Ru/a-SiO2 interface by ML-r2SCAN (remark: a learned potential made the glass; this method failed a lab check) → Φ_m,eff 4.39 eV
Ca3Mg on amorphous Al2O3 by ML-r2SCAN (remark: a learned potential made the glass; this method failed a lab check) → Φ_m,eff 3.27 eV
largely disordered BaHf/a-ZrO2 interface by ML-r2SCAN (remark: a learned potential made the glass; this method failed a lab check) → Φ_m,eff 3.49 eV
Mo3Ti on amorphous HfO2 by ML-r2SCAN (remark: a learned potential made the glass; this method failed a lab check) → Φ_m,eff 3.78 eV
crystalline C3Ni on amorphous Al2O3 with 7 O/nm² between them by ML-r2SCAN (remark: a learned potential made the glass; this method failed a lab check) → Φ_m,eff 4.92 eV
Ru3Pd/a-Al2O3 interface, interfacial oxygen 4.5 nm⁻² by ML-r2SCAN (remark: a learned potential made the glass; this method failed a lab check) → Φ_m,eff 5.56 eV
Tl3Au/a-ZrO2 interface by ML-r2SCAN (remark: a learned potential made the glass; this method failed a lab check) → Φ_m,eff 3.92 eV
Ta3La/a-ZrO2 interface, interfacial oxygen 4.5 nm⁻² by ML-r2SCAN (remark: a learned potential made the glass; this method failed a lab check) → Φ_m,eff 3.53 eV
crystalline MoSiRu2/a-Al2O3 interface, interfacial oxygen 7 nm⁻² by ML-r2SCAN (remark: a learned potential made the glass; this method failed a lab check) → Φ_m,eff 5.44 eV
ReLa on amorphous Al2O3 by ML-r2SCAN (remark: a learned potential made the glass; this method failed a lab check) → Φ_m,eff 3.33 eV
crystalline Ti3Os/a-HfO2 interface, interfacial oxygen 4.5 nm⁻² by ML-r2SCAN (remark: a learned potential made the glass; this method failed a lab check) → Φ_m,eff 3.77 eV
largely disordered AlIr on amorphous Al2O3 with 7 O/nm² between them by ML-r2SCAN (remark: a learned potential made the glass; this method failed a lab check) → Φ_m,eff 4.81 eV
crystalline RhMo/a-Al2O3 interface, interfacial oxygen 4.5 nm⁻² by ML-r2SCAN (remark: a learned potential made the glass; this method failed a lab check) → Φ_m,eff 5.06 eV
Pt3Ta/a-SiO2 interface by ML-r2SCAN (remark: a learned potential made the glass; this method failed a lab check) → Φ_m,eff 4.69 eV
crystalline Mo3YN4/a-Al2O3 interface, interfacial oxygen 4.5 nm⁻² by ML-r2SCAN (remark: a learned potential made the glass; this method failed a lab check) → Φ_m,eff 4.94 eV
crystalline TiW/a-ZrO2 interface by ML-r2SCAN (remark: a learned potential made the glass; this method failed a lab check) → Φ_m,eff 3.72 eV